Rough figures, taken from calculations and perturbed at random

approximate r2SCAN gives Ru migration by the interstitial mechanism in SnO in P4/nmm (tetragonal, charge +1, unpaired electrons: 1) (remark: The search reached its limit of time before it had tried every likely hop, so a lower path is likelier than usual) a migration energy (within the (0 0 1) plane) of 1.07 eV.

approximate HSE06 gives a Si atom occupying an Al site beside C in place of one O atom in α-Al2O3 (remark: C_O–Si_Al(+5) has rearranged away from the named sites; C_O–Si_Al(+5) may not be converged; the host may rearrange around C_O–Si_Al(+5); C_O(+4) may not be converged) a binding energy of the complex formed via C_O(+4) + Si_Al(+1) → C_O–Si_Al(+5) of -0.54 eV.

approximate HSE06 predicts that the Nb_Hf-N_i complex in monoclinic HfO2 (remark: Nb_Hf–N_i can rearrange into a lower defect; N_i(-3) can rearrange into a lower defect; the host may rearrange around N_i(-3); N_i can rearrange into a lower defect) has a pair binding energy at total charge -4 of -0.06 eV.

approximate HSE06 gives Ta on Sn's site next to a vacancy of O in rutile SnO2 a binding energy (positive if they attract) (Fermi level at the conduction band's bottom) of -0.24 eV.

approximate HSE06 gives a vacancy left by a missing Si atom directly beside an extra H atom between lattice sites in 4H-SiC (remark: v_Si–H_i can rearrange into a lower defect; v_Si can rearrange into a lower defect) a binding energy (attraction positive) for v_Si(-2) + H_i(-1) → v_Si–H_i(-3) of 3.32 eV.

approximate HSE06 gives Sn_i, q = +4 in rhombohedral LaAlO3 (remark: In r2SCAN a form with the displaced host atom further from the guest, or the host further rearranged, lies up to 0.5 eV below the lowest compact form) a migration barrier (in all three dimensions) of 3.26 eV.

approximate HSE06 gives a complex of a single O atom replacing C and the Ge-on-C substitution at nearest-neighbour separation in diamond (C) a pair binding energy at total charge -1 of 2.7 eV.

approximate HSE06 gives Si at a site normally held by Hf and W substituting for Hf side by side in HfZrO4 in Pc (an ordered alloy) a +1/0 charge-state transition energy above the VBM of 4.19 eV.

approximate HSE06 gives the Zr_Y–V_Y complex in charge state -2 in YOF (rhombohedral) (remark: In r2SCAN the search met a form with two or more host atoms on other elements' sites, 3.0 eV under the path's top) a diffusion barrier (within the (0 0 1) plane) of 2.65 eV.

approximate HSE06 gives a complex of Cu on the Ga site and O replacing an As atom in zinc-blende GaAs in F-43m a pair binding energy for a Fermi level at the valence band's top of 0.64 eV.

approximate HSE06 predicts that the B_Ge-B_Si pair in zinc-blende SiGe in F-43m (an ordered alloy) (remark: B_Si(-1) can rearrange into a lower defect) has a binding energy when E_F lies at the valence band's top of -0.78 eV.

approximate HSE06 predicts that a single Y vacancy next to an extra H atom between lattice sites in bixbyite Y2O3 (remark: the host may rearrange around v_Y–H_i(+2); the host may rearrange around v_Y–H_i(+1)) has a ε(+2/+1) − E_V of 0.77 eV.

approximate HSE06 gives the nearest-neighbour configuration of C at a site normally held by N and substitutional P on the N site in wurtzite GaN a binding energy (positive if they attract) (C_N(0) + P_N(0) → C_N–P_N(0)) of 0.23 eV.

approximate HSE06 gives the interstitial Ti atom with charge +1 in zinc-blende AlAs (unpaired electrons: 3) a migration energy (in all three dimensions) of 2.34 eV.

approximate HSE06 gives a nearest-neighbor pair of Cl substituting for S and Cl replacing a S atom in bulk 2H-WS2 (remark: Cl_S–Cl_S(+2) has its parts in two layers) a depth of the +2/+1 level below the CBM of 0.35 eV.

approximate r2SCAN predicts that nitrogen migration by the vacancy mechanism in LiTaO3 in R3c (rhombohedral, on O's site, paired with a vacancy of O, charge +1) has a migration barrier (within the (0 0 1) plane) of 1.94 eV.

approximate r2SCAN gives Mg atom at an interstitial site with charge +2 in ZnSe in F-43m (zinc-blende) a migration barrier (in all three dimensions) of 0.97 eV.

approximate HSE06 predicts that C on O's site next to interstitial Ga in monoclinic Ga2O3 has a ε(+3/+1) measured down from the conduction band edge of 2.32 eV.

approximate HSE06 gives the Nb-on-Zr substitution adjacent to a single Y atom replacing Zr in monoclinic ZrO2 a transition level for +1/0 relative to the VBM of -0.22 eV.

approximate HSE06 predicts that a complex of N at an O site and a La vacancy in hexagonal La2O3 (remark: the host may rearrange around N_O–v_La(0); the host may rearrange around v_La(0)) has a neutral complex dissociation energy of 3.96 eV.

approximate HSE06 predicts that Ta_i^+5 in wurtzite BeO (remark: r2SCAN's barrier changed by +0.32 eV from the smaller supercell to the larger, so it may not be converged in the cell's size; In r2SCAN another form that isn't compact lies up to 0.2 eV below the one that the barrier counts from) has a migration enthalpy (within the (0 0 1) plane) of 2.36 eV.

approximate HSE06 predicts that a N_O substitution in quartz (SiO2) in P3221 has a E(0/-1) − E_VBM of 3.85 eV.

approximate HSE06 predicts that carbon replacing a silicon atom paired with an extra, interstitial hydrogen atom in silicon has a charge-neutral pair binding energy of 1.35 eV.

approximate HSE06 predicts that a complex of nitrogen in place of one oxygen atom and an Y_Ti substitution in anatase TiO2 in I41/amd has a binding energy (positive if they attract) (N_O(-1) + Y_Ti(-1) → N_O–Y_Ti(-2)) of -0.36 eV.